Machine-learning estimates, not calculations

- 4H-SiC [P6_3mc], missing C atom next to a Ga-on-C substitution: surrogate HSE06 Eb (positive if bound) for Ga_C^-1 + v_C^+2 ⇌ (Ga_C-v_C)^+1 2.1 eV